Predictions of a model fitted to DFT for possibly hypothetical materials (not first-principles results):

With ML-r2SCAN, we obtain for YbRhSi (Pnma) an absorption cross section per particle volume (C_abs/V) for a small sphere immersed in water, 400 to 700 nm of 18.9 μm²/μm³. With ML-r2SCAN, we obtain for Ag6TiAl (R-3) an absorption cross section per particle volume (C_abs/V) for a small sphere immersed in water, 400 to 700 nm of 16.0 μm²/μm³. With ML-r2SCAN, we obtain for Y2TiNi3Ge4 (P-4m2) an absorption cross section per particle volume (C_abs/V) for a small sphere immersed in water, 400 to 700 nm of 16.3 μm²/μm³. With ML-r2SCAN, we obtain for Sc4Rh3 (I-43d) an absorption cross section per particle volume (C_abs/V) for a small sphere immersed in water, 400 to 700 nm of 15.9 μm²/μm³. With ML-r2SCAN, we obtain for IrCu3 (Pm-3m) an absorption cross section per particle volume (C_abs/V) for a small sphere immersed in water, 400 to 700 nm of 15.7 μm²/μm³. With ML-r2SCAN, we obtain for Y3Mg2Ru (Cmmm) an absorption cross section per particle volume (C_abs/V) for a small sphere immersed in water, 400 to 700 nm of 18.3 μm²/μm³. With ML-r2SCAN, we obtain for Nb2GaAs (P63/mmc) an absorption cross section per particle volume (C_abs/V) for a small sphere immersed in water, 400 to 700 nm of 11.4 μm²/μm³. With ML-r2SCAN, we obtain for NiGa3 (Imm2) an absorption cross section per particle volume (C_abs/V) for a small sphere immersed in water, 400 to 700 nm of 9.7 μm²/μm³. With ML-r2SCAN, we obtain for Ta7Nb9 (Pm-3m) an absorption cross section per particle volume (C_abs/V) for a small sphere immersed in water, 400 to 700 nm of 15.2 μm²/μm³. Calculations on SrBa2YRu (P4/mmm) with ML-r2SCAN yield an absorption cross section per particle volume (C_abs/V) for a small sphere immersed in water, 400 to 700 nm of 27.3 μm²/μm³. Calculations on LaRhP (P-3m1) with ML-r2SCAN yield an absorption cross section per particle volume (C_abs/V) for a small sphere immersed in water, 400 to 700 nm of 18.5 μm²/μm³. With ML-r2SCAN, we obtain for Sc2Nb3CrNiPd2 (Imma) an absorption cross section per particle volume (C_abs/V) for a small sphere immersed in water, 400 to 700 nm of 13.1 μm²/μm³. With ML-r2SCAN, we obtain for Ga3Pt3Au10 (Cmmm) an absorption cross section per particle volume (C_abs/V) for a small sphere immersed in water, 400 to 700 nm of 19.7 μm²/μm³. With ML-r2SCAN, we obtain for Nd3Ru13B2 (P6/mmm) an absorption cross section per particle volume (C_abs/V) for a small sphere immersed in water, 400 to 700 nm of 11.4 μm²/μm³. Calculations on Nd6PTe3Se2 (C2/m) with ML-r2SCAN+rVV10 yield an absorption cross section per particle volume (C_abs/V) for a small sphere immersed in water, 400 to 700 nm of 17.3 μm²/μm³. Calculations on Zr4AlIr3W4 (I4mm) with ML-r2SCAN yield an absorption cross section per particle volume (C_abs/V) for a small sphere immersed in water, 400 to 700 nm of 10.1 μm²/μm³. With ML-r2SCAN+rVV10, we obtain for La3YBi5 (P63/mcm) an absorption cross section per particle volume (C_abs/V) for a small sphere immersed in water, 400 to 700 nm of 12.4 μm²/μm³. Calculations on Y2Cr5Zn12 (I4/mmm) with ML-r2SCAN yield an absorption cross section per particle volume (C_abs/V) for a small sphere immersed in water, 400 to 700 nm of 12.8 μm²/μm³. Calculations on Y8Si3Te4Se (R-3m) with ML-r2SCAN+rVV10 yield an absorption cross section per particle volume (C_abs/V) for a small sphere immersed in water, 400 to 700 nm of 14.2 μm²/μm³. With ML-r2SCAN, we obtain for Ca4Pt5Zn2 (P2/m) an absorption cross section per particle volume (C_abs/V) for a small sphere immersed in water, 400 to 700 nm of 20.4 μm²/μm³. Calculations on GaMg5Ag6 (Immm) with ML-r2SCAN yield an absorption cross section per particle volume (C_abs/V) for a small sphere immersed in water, 400 to 700 nm of 11.4 μm²/μm³. Calculations on Ca2LaAl (P-1) with ML-r2SCAN yield an absorption cross section per particle volume (C_abs/V) for a small sphere immersed in water, 400 to 700 nm of 28.7 μm²/μm³. Calculations on SrMg10Bi4N8 (C2/m) with ML-r2SCAN+rVV10 yield an absorption cross section per particle volume (C_abs/V) for a small sphere immersed in water, 400 to 700 nm of 11.1 μm²/μm³. With ML-r2SCAN, we obtain for Mn3FeNi6 (C2/m) an absorption cross section per particle volume (C_abs/V) for a small sphere immersed in water, 400 to 700 nm of 12.6 μm²/μm³. Calculations on Rh4PSi3 (Pm) with ML-r2SCAN yield an absorption cross section per particle volume (C_abs/V) for a small sphere immersed in water, 400 to 700 nm of 7.99 μm²/μm³. Calculations on SrCu5Mg7 (Imm2) with ML-r2SCAN yield an absorption cross section per particle volume (C_abs/V) for a small sphere immersed in water, 400 to 700 nm of 23.4 μm²/μm³. With ML-r2SCAN, we obtain for Ca2Pd4ZnFe3 (P-4m2) an absorption cross section per particle volume (C_abs/V) for a small sphere immersed in water, 400 to 700 nm of 21.4 μm²/μm³. Calculations on RuNiGaZn (F-43m) with ML-r2SCAN yield an absorption cross section per particle volume (C_abs/V) for a small sphere immersed in water, 400 to 700 nm of 18.9 μm²/μm³. Calculations on Sc3Ga4Ni2Ag3Au6 (I4mm) with ML-r2SCAN yield an absorption cross section per particle volume (C_abs/V) for a small sphere immersed in water, 400 to 700 nm of 18.2 μm²/μm³. Calculations on Rh5Ge (C2/m) with ML-r2SCAN yield an absorption cross section per particle volume (C_abs/V) for a small sphere immersed in water, 400 to 700 nm of 10.2 μm²/μm³. With ML-r2SCAN, we obtain for CaNiSb2 (P4/nmm) an absorption cross section per particle volume (C_abs/V) for a small sphere immersed in water, 400 to 700 nm of 27.5 μm²/μm³. With ML-r2SCAN, we obtain for La5Al4As3Pt12Rh (P-4m2) an absorption cross section per particle volume (C_abs/V) for a small sphere immersed in water, 400 to 700 nm of 17.1 μm²/μm³.